P63/mmc Mg(0001) on Fd-3m ZnGa2O4(111) was studied in ML-r2SCAN+rVV10 with HSE06 band edges (remark: this method failed a lab check), where its Schottky barrier Φ<sub>n</sub> equals 0.08 eV.
Within ML-r2SCAN+rVV10 with HSE06 band edges, MgSiN<sub>2</sub>(010) with an In(101) overlayer (remark: this method failed a lab check) is found to have a Schottky barrier Φ<sub>n</sub> of 2.78 eV.
RuS<sub>2</sub>(100) with a Cr<sub>2</sub>AlC(0001) overlayer was studied in ML-r2SCAN+rVV10 with HSE06 band edges (remark: this method failed a lab check), where its Schottky barrier Φ<sub>n</sub> equals 0.11 eV.
P6/mmm YSi2(10-10) on Pm-3m BaSnO3(100) was studied in ML-r2SCAN+rVV10 with HSE06 band edges (remark: this method failed a lab check), where its Schottky barrier Φ<sub>n</sub> equals -0.48 eV.
Rb<sub>2</sub>HgO<sub>2</sub>(001) with a Ni<sub>3</sub>Sn<sub>4</sub>(100) overlayer, fit 2 was studied in ML-r2SCAN+rVV10 with HSE06 band edges (remark: this method failed a lab check), where its Schottky barrier Φ<sub>n</sub> equals 1.04 eV.
t-HfO<sub>2</sub>(001) with a LaPt<sub>2</sub>(100) overlayer was studied in ML-r2SCAN+rVV10 with HSE06 band edges (remark: this method failed a lab check), where its Schottky barrier Φ<sub>n</sub> equals 1.83 eV.
Within ML-r2SCAN+rVV10 with HSE06 band edges, MgSe<sub>2</sub>(100) with an A15 W(100) overlayer (remark: this method failed a lab check) is found to have a Schottky barrier Φ<sub>n</sub> of 1.55 eV.
AgLaOS(001) with a Cu(100) overlayer was studied in ML-r2SCAN+rVV10 with HSE06 band edges (remark: this method failed a lab check), where its Schottky barrier Φ<sub>n</sub> equals 1.39 eV.